This document contains no calculations or measurements, only machine-learned estimates of what each named method would give. Some random noise has been added.

For the Sb-on-Si substitution at the interface of SiGe(110) with an overlayer of PtZn (relaxed from COD 1522602) (remark: an idealized interface), ML-predicted r2SCAN gives the dopant segregation energy as -1.2 eV.
According to ML-predicted r2SCAN, the bulk-to-interface segregation energy for P on the Si sublattice at the interface of NbPt2 on SiGe(110) (remark: an idealized interface) equals about -1.0 eV.
The ML-predicted r2SCAN prediction for the bulk-to-interface segregation energy of amorphous Y0.6B0.4O1.5 on Si(001) with the Ta interstitial at the interface (remark: an idealized interface; a learned potential made the glass) is 0.06 eV.
With ML-predicted r2SCAN, the interface segregation energy for the Cu interstitial in the interfacial region of amorphous Al0.6Ti0.4O1.7/Si(001) (remark: an idealized interface; a learned potential made the glass) is -0.4 eV.
Based on ML-predicted r2SCAN, the solute segregation energy (energy with the dopant at its preferred interface site less that with it in the semiconductor) for Be occupying one Si site at the interface of Si(110) with an overlayer of YZn (relaxed from COD 1541248) (remark: an idealized interface) is estimated at about -2.51 eV.
The segregation energy (minimum dopant energy over interface sites minus its energy within the semiconductor) obtained with ML-predicted r2SCAN for one Au atom in an interstitial position placed at the Ru-on-Ge(111) interface (remark: an idealized interface) is about -2.4 eV.
With ML-predicted r2SCAN, the segregation energy per atom (most stable interface position minus a position inside the semiconductor) for Li at an interstitial site at an interface site in the NbGe2/Si(110) stack (remark: an idealized interface) is about -0.6 eV.
The ML-predicted r2SCAN functional places the best-site segregation energy (interface minus semiconductor interior) for interstitial vanadium at the CaAl2/Si(001) interface (remark: an idealized interface) at -1.3 eV.
For the Nb/Ge(001) heterointerface hosting Mg occupying one Ge site (remark: an idealized interface), the ML-predicted r2SCAN interface segregation energy (referenced to the dopant inside the semiconductor, negative if the best interface site attracts it) is -1.96 eV.
We consider the Na interstitial at the junction of amorphous Y0.8Sr0.2O1.4 and Si(001) (remark: an idealized interface; a learned potential made the glass), for which the ML-predicted r2SCAN bulk-to-interface transfer energy (dopant energy at the best interface site minus that in the semiconductor) is -2.4 eV.
The entry for interstitial H at the interface that Si(001) forms with amorphous AlO1.29N0.14 (remark: an idealized interface; a learned potential made the glass) records the ML-predicted r2SCAN interface segregation energy as about -1.1 eV.
System: an interstitial Ta atom at the interface of YCu2 (relaxed from COD 2310298) on Si(111) (remark: an idealized interface); functional: ML-predicted r2SCAN; interfacial dopant segregation energy: -1.66 eV.
What does ML-predicted r2SCAN give for the best-site segregation energy (interface minus semiconductor interior) of one Ga atom in place of a host Ge atom at the junction of Gd3Si5 and Ge(110) (remark: an idealized interface)? -0.4 eV.
As for the Ni2Si/Ge(111) heterointerface hosting an extra W atom between lattice sites (remark: an idealized interface), the interfacial segregation energy with ML-predicted r2SCAN comes out at -3.9 eV.
Evaluating the bulk-to-interface transfer energy (dopant energy at the best interface site minus that in the semiconductor) for an interface between RhTe2 and Ge(110) containing an interstitial vanadium atom (remark: an idealized interface) with ML-predicted r2SCAN gives -3.4 eV.
For reference, the ML-predicted r2SCAN minimum segregation energy (interface minus semiconductor interior, at the most favourable site) for Li at an interstitial site located at the Si(001)/amorphous Ta0.6Si0.4O2.3 boundary (remark: an idealized interface; a learned potential made the glass) is about -1.91 eV.
ML-predicted r2SCAN | a single vanadium interstitial at an interface site in the IrGe/Ge(110) stack (remark: an idealized interface) | bulk-to-interface segregation energy | about -3.2 eV
As for an interstitial H atom at the buried interface of TiPt3 (relaxed from COD 1539263)-covered Si(001) (remark: an idealized interface), the segregation energy (best interface site versus semiconductor bulk, negative values favour pile-up) with ML-predicted r2SCAN comes out at -0.63 eV.
